Surrogate-model predictions for possibly hypothetical materials

With ML-r2SCAN+rVV10 with HSE06 band edges, we obtain for a Sr substitutional on Rb in RbTlSe3 (space group P21/c) (in the growth that favours it most) (remark: further charges may be stable) a defect formation energy with EF halfway between the VBM and CBM of 0.67 eV. Calculations on C4H10F3NOPb (space group P212121) with ML-r2SCAN+rVV10 yield a me* of 1.93 m₀. With ML-r2SCAN, we obtain for a dilute Mn solute in Nb (space group Im-3m) a solution energy E_sol (elemental solute reference) of 0.19 eV. With ML-r2SCAN+rVV10, we obtain for a Rh(001) coating on TaB(111) (remark: this method failed a lab check) an interfacial work of separation of 5.53 J m⁻². Calculations on NaSn2I4Br (space group P21/c) with ML-r2SCAN yield an electronic dielectric permittivity εel (r2SCAN meta-GGA) of 5.46. Calculations on amorphous Nb77Hf23 oxynitride with 24% N with ML-r2SCAN (remark: a learned potential made the glass) yield a static dielectric constant of 26.6. With ML-HSE06, we obtain for CsSrTaS4 (space group P21/m) an optical permittivity ε_opt of 3.88. Calculations on (ZrO2)0.736(TiO2)0.165(Y2O3)0.049(Bi2O3)0.049 glass with ML-r2SCAN (remark: a learned potential made the glass) yield a static dielectric constant of 24.4. With ML-HSE06, we obtain for a (10-10) slab of AgBi2RhO6 (space group R3) (from the bulk band edges) an ionization potential of 5.36 eV. With ML-r2SCAN, we obtain for Sn2SeS (space group F-43m) (at 300 K) a κ_lat without phonon-isotope scattering of 1.46 W/mK. Calculations on SrIrO3 (space group R-3c) with ML-PBEsol yield an electron-phonon resistivity at 300 K of 74 μΩ-cm. Calculations on Hf and Ge on each other's sites in Hf3GeO8 (space group I-42m) (charge: 0) with ML-r2SCAN yield an E_f (close antisite pair) of 0.98 eV.